{"formula": "Se6 Ti2 V1", "sg": "#12", "xc": "ML-HSE06", "predicted band gap [eV]": 0.00}
{"formula": "Cu2 Ga1 Pd1 Po2", "sg": "#146", "xc": "ML-r²SCAN", "modulus of rigidity [GPa]": 17.5}
{"formula": "K1 Na1 O3 Te1", "sg": "#164", "xc": "ML-HSE06", "predicted band gap [eV]": 4.66}
{"formula": "La1 O8 Tl1 W2", "sg": "#82", "case": "migration of the lanthanum interstitial, ion charge: 2, path: the easiest", "xc": "ML-r²SCAN+rVV10 on a learned potential's paths", "activation barrier for hopping [eV]": 1.01}
{"formula": "Sr3SnO(100)/FeTiO3(0001) [R-3] interface", "xc": "ML-r²SCAN+rVV10", "remark": "this method failed a lab check", "ideal work of separation [J/m²]": 1.96}
{"formula": "C17H16O4", "sg": "P1", "xc": "ML-r²SCAN+rVV10", "hole mass [mₑ]": 10.1}
{"formula": "B1 O2 Rb1 (010)", "sg": "#9", "xc": "an ML model of the study of adsorption in HSE06 (starting from r²SCAN's structures)", "HSE06 adsorption energy of OH [eV]": 1.76}
{"formula": "MoPt2O2", "sg": "Pnnm", "xc": "ML-r²SCAN", "ρ(300 K) [uOhm cm]": 12.3}
{"formula": "YCrF6", "sg": "P41212", "xc": "ML-r²SCAN+U", "electron effective mass [mₑ]": 6.7}
{"formula": "Sn3V on amorphous SiO2", "xc": "ML-r²SCAN", "remark": "a learned potential made the glass", "unrelaxed work of separation [J/m²]": 0.05}
{"formula": "YAlP2S5", "sg": "Pc", "case": "(010) surface", "xc": "ML-r²SCAN+rVV10", "ionization potential (IP) [eV]": 5.96}
{"formula": "Cl6 K1 Na1 Rb1 Rh1", "sg": "#164", "xc": "ML-r²SCAN+rVV10", "hole mass [mₑ]": 7.3}
{"formula": "Ge2 K1 Pt2", "sg": "#139", "case": "platinum diffusion via vacancies, path: the easiest", "xc": "ML-r²SCAN on a learned potential's paths", "activation barrier for hopping [eV]": 1.24}
{"formula": "amorphous Si9Ga91", "xc": "ML-r²SCAN+D3", "remark": "a learned potential made the glass", "per-atom formation energy [eV/atom]": -0.61}
{"formula": "Cl4 F2 Tc1 Tl2", "sg": "#12", "xc": "ML-r²SCAN+rVV10", "electron effective mass [mₑ]": 10.5}
{"formula": "Au1 Ba3 Pd2 Y3", "sg": "#189", "xc": "ML-r²SCAN", "ΔHf [eV/atom]": -0.48}